Estimated by a model fitted to DFT

| crystal | symmetry | system | functional | remark | result |
|---|---|---|---|---|---|
| 4H-SiC | - | Cd on C's site next to Sc on C's site | surrogate HSE06 | shallow levels aren't counted | ε(+1/0) above the valence band maximum 1.35 eV |
| zircon-type ZrSiO4 | - | Cu on Si's site next to interstitial Fe | ML-predicted HSE06 | shallow levels aren't counted | CBM-referenced depth of ε(+2/+1) 5.71 eV |
| α-Al2O3 | - | complex of Ba on the Al site and Ga in place of one Al atom | ML-estimated HSE06 | - | complex binding energy for total charge -1 0.12 eV |
| wurtzite GaN | P63mc | substitutional Ca on the Ga site as a nearest neighbour of Ba on the Ga sublattice | ML-estimated HSE06 | shallow levels aren't counted | position of the +1/0 level above the VBM 0.41 eV |
| quartz (SiO2) | P3221 | Fe_i-Li_i pair | ML-predicted HSE06 | shallow levels aren't counted | +1/-1 transition level relative to the CBM (downward) 1.35 eV |
| ferroelectric orthorhombic HfO2 | - | substitutional O on the Hf site immediately neighbouring Be substituting for Hf | ML-estimated HSE06 | - | binding energy associated with Be_Hf(-2) + O_Hf(-3) → Be_Hf–O_Hf(-5) 0.01 eV |
| cubic Sc2O3 | Ia-3 | extra Li atom between lattice sites adjacent to the Sb-on-Sc substitution | surrogate HSE06 | shallow levels aren't counted | +1/-1 thermodynamic level (from VBM) 4.69 eV |
| fluorite CeO2 | - | complex of Ba replacing a Ce atom and a Cr_i interstitial | ML-estimated HSE06 | shallow levels aren't counted | location of ε(0/-1) above the valence band edge 2.83 eV |
| germanium | - | interstitial Na paired with an interstitial F atom at nearest-neighbour distance | estimated HSE06 | - | pair binding energy for a Fermi level at the conduction band's bottom 0.53 eV |
| 2H-WSe2 | P63/mmc | Mg on W's site next to Nb on W's site | ML-estimated HSE06 | - | energy released by the reaction Mg_W(0) + Nb_W(-1) + h⁺ → Mg_W–Nb_W(0) 0.48 eV |
| silicon | - | vacancy-mediated Y_Si (V_Si partner), q = -1 | ML-predicted r2SCAN | - | diffusion barrier 2.6 eV |
| HfZrO4 | Pc | Br_O-Te_O pair, an ordered alloy | ML-predicted HSE06 | - | binding energy of the +1 complex 0.46 eV |
| β-Si3N4 | - | Zn_Si-Na_i complex | surrogate HSE06 | - | equilibrium binding energy at the conduction band's bottom -0.19 eV |
| bixbyite In2O3 | - | Sc occupying one In site adjacent to a single Ta atom replacing In | estimated HSE06 | - | binding energy for all-neutral constituents 0.15 eV |
| orthorhombic Si2N2O | - | Cl occupying one N site and Lu on the Si sublattice side by side | estimated HSE06 | - | complex binding energy with E_F at the conduction band's bottom -0.36 eV |
| ZnS | F-43m | fluorine migration by the interstitial mechanism, zinc-blende, charge -1 | ML-predicted r2SCAN | - | energy barrier for diffusion (excluding formation) 1.17 eV |
| baddeleyite (ZrO2) | - | first-neighbour pair formed by the C_Zr substitutional defect and the Sr-on-Zr substitution | ML-estimated HSE06 | - | charge-neutral pair binding energy 1.91 eV |
| zinc-blende InP | - | Na on In's site next to Ti on In's site | ML-estimated HSE06 | shallow levels aren't counted | transition level for 0/-1 relative to the VBM 0.12 eV |
| GaAs | F-43m | migration of interstitial Pd, zinc-blende, charge +1 | ML-r2SCAN | - | long-range migration barrier 0.26 eV |
| wurtzite AlN | P63mc | complex of substitutional arsenic on the aluminum sublattice and zirconium substituting for aluminum | ML-estimated HSE06 | shallow levels aren't counted | energy of the +1/0 transition above the valence band top 4.15 eV |
| hafnon, HfSiO4 | - | La on the Hf sublattice directly beside one Fe atom in place of a host Hf atom | estimated HSE06 | - | binding energy associated with Fe_Hf(+1) + La_Hf(-1) → Fe_Hf–La_Hf(0) 0.51 eV |
| zinc-blende GaP | - | S on P's site next to interstitial Fe | ML-HSE06 | - | binding energy (Fermi level at the conduction band's bottom) 0.07 eV |
| rhombohedral perovskite LaAlO3 | - | Cd on the La site paired with substitutional Ti on the Al sublattice | surrogate HSE06 | shallow levels aren't counted | transition level above valence band (0/-1) 4.2 eV |